Output of a DFT surrogate (not simulated directly).

Compound	Symmetry	Theory	Result
Cs2NaPa3S9	Pm-3m	ML-r2SCAN+rVV10	energy separation between the two lowest conduction bands 0.00 eV
C8H16Ag2N8Pt	P-1	ML-r2SCAN and r2SCAN+rVV10	birefringence δ 0.175
BaCo2Ga	Fm-3m	ML-r²SCAN	logarithmic volume derivative of the magnetic moment 0.63
NiLi4Si2Se7	P1, no. 1	ML-r2SCAN shifted to the HSE06 gap	direct absorption onset at α = 1 μm⁻¹ 2.49 eV
Rh3Ti13	Amm2, no. 38	ML-r²SCAN	ρλ product along the best axis 16.0 ×10⁻¹⁶ Ω m²
HfCr2O8	Cmcm, no. 63	ML-r²SCAN	dimensionless Fröhlich coupling strength for electrons 3.13
CuRa4BaSe6	Pmn21, no. 31	ML-r2SCAN+rVV10	energy separation between the two lowest conduction bands 0.33 eV
Ag2AlBO4	I-4	ML-r²SCAN	max. shear d coefficient 9.8 pC/N